At the ML-r²SCAN and HSE06 level, PbMnAl₄Se₈ (C2) shows an ε(0) of 13. At the ML-r2SCAN level, Ba₇YCu₁₆O₁₆ (I-42m) shows an E_form of -1.5 eV per atom. According to ML-r2SCAN, C13H22O4 (P-1) has a valence-band hole effective mass of 15 mₑ. According to ML-r²SCAN+U, a neutral O vacancy (V(O)) in Y₆Ho₄Mo₅O₃₀ (P4₂/mnm) (O-rich) has a ΔEf of 3.1 eV. At the ML-r²SCAN and r²SCAN+rVV10 level, Ba2Sr2BiSbO (I4mm) shows a high-frequency dielectric constant of 8.0. According to ML-r2SCAN, ThHfO4 (P21/m) has a conduction-band effective mass of 1.4 mₑ. According to ML-r2SCAN, ScCu₄Sb₃ (P3m1) has an E_form of -0.2 eV per atom. According to ML-r2SCAN, a-Al₀.₄₁Ta₀.₂₄Ge₀.₂Nb₀.₁₅O₁.₉₉ (remark: a learned potential made the glass) has a static dielectric constant of 11. At the ML-r²SCAN+rVV10 level, a-Ta₀.₉₄Zr₀.₀₆OxNy (N/(N+O) = 0.31) (remark: a learned potential made the glass) shows a dens. of 8.4 g/cm^3. According to ML-r2SCAN, La₃ONSe₂ (C2/m) (at 300 K) has a lattice thermal conductivity κl in the absence of isotopic disorder of 3.0 W m-1 K-1. At the ML-r²SCAN+rVV10 level, Tl₄Ru₂OF₁₀ (I4/mmm) shows a conduction-band effective mass of 25 mₑ. At the ML-PBEsol level, a (131) slab of VNiPd₁₄ (Cmmm) shows an E_vac − EF of 5.1 eV. According to ML-HSE06, amorphous Sb22Ge23Ga8S47 (remark: a learned potential made the glass) has a predicted gap without tail states of 1.8 eV. At the ML-r2SCAN level, K₂U₂O₇ (P2₁/c) (remark: without LO-TO splitting) shows a maximum zone-center phonon frequency (no LO-TO splitting) of 829 1/cm. According to ML-r²SCAN with HSE06 band edges, a Ca self-interstitial (Caᵢ) in Ca₃ZnO₄ (P-3m1) (in the growth that favours it most) (remark: further charges may be stable) has a formation energy ΔEf with the Fermi level at the center of the bandgap of 3.3 eV. At the ML-r²SCAN+rVV10 level, Sr₃P₂O₈ (0001) deposited on magnesium fluoride (101), lattice match 4 (remark: this method failed a lab check) shows a work of separation per unit area of 0.4 J m⁻². According to ML-r2SCAN, Ca3Cu4Al2 (P-31m) has an E_form of -0.2 eV per atom. According to ML-r²SCAN+rVV10, C₁₄H₁₅F₂O₃Zn (P-1) has a valence-band hole effective mass of 11 mₑ. According to ML-r2SCAN, sodium in molybdenum at 800 K has a grain boundary segregation free energy of -1.1 eV. At the ML-r²SCAN with HSE06 band edges level, a substitutional Li impurity at the Mg site (Li(Mg)) in MgWO₄ (P2/c) (remark: further charges may be stable) shows a charge-state transition level (-/0) referenced to the VBM of 1.0 eV. At the ML-r2SCAN level, a-Ti₀.₉₁Ca₀.₀₉OxNy (N/(N+O) = 0.17) (remark: a learned potential made the glass) shows a static dielectric constant of 32. At the ML-r²SCAN+rVV10 with HSE06 band edges level, α-In₂Se₃ monolayer (octahedral indium down) contacted by cobalt (0001) (remark: this method failed a lab check) shows an n-SBH of -0.3 eV. At the ML-r²SCAN+rVV10 with HSE06 band edges level, lithium chloride (100) on a polar orthorhombic zirconia (110) substrate shows a ΔEv (LiCl relative to ZrO₂) of -0.3 eV. According to ML-r²SCAN with HSE06 band edges, a substitutional Zn impurity at the In site (Zn(In)) in thortveitite-type In₂Si₂O₇ (in the growth that favours it most) (remark: further charges may be stable) has a formation energy ΔEf with the Fermi level at the center of the bandgap of 1.2 eV. According to ML-r2SCAN, a neutral Ti vacancy (V(Ti)) in Ti₆SnC₄ (Cmcm) (Ti-rich) has a ΔEf of 4.0 eV. At the ML-HSE06+SOC level, In0.125Al0.875As0.6875Sb0.3125/Zn0.125Cd0.6875Mg0.1875Se on InAs(001) (remark: this method failed a lab check) shows a ΔEv (In₀.₁₂₅Al₀.₈₇₅As₀.₆₈₇₅Sb₀.₃₁₂₅ relative to Zn₀.₁₂₅Cd₀.₆₈₇₅Mg₀.₁₈₇₅Se) of 1.1 eV. According to ML-r2SCAN, Ba2PtSe (R-3m) has an E_form of -1.6 eV per atom. At the ML-r²SCAN+rVV10 level, Pd(111) on NiSi2(111) (fluorite structure) (remark: this method failed a lab check) shows an interface separation energy of 4.0 J m⁻². At the ML model of a learned potential level, a-As₂₈Ge₃Sb₇Se₅Te₅₇ shows a dens. of 5.5 g/cm^3. At the ML model of the study of a defect (r²SCAN, against HSE06's band edges) level, interstitial H (Hᵢ) in CaTa₄O₁₁ (P6₃22) (remark: further charges may be stable) shows a ΔEf of the defect at midgap under optimal growth conditions for its formation of 0.2 eV. According to ML-r2SCAN, Zr₃TeO₈ (P-1) has a valence-band hole effective mass of 3.0 mₑ. At the ML-r²SCAN+rVV10 level, a neutral S vacancy (V(S)) in BiAsS₃ (P-1) (S-rich) shows a ΔEf of 1.1 eV.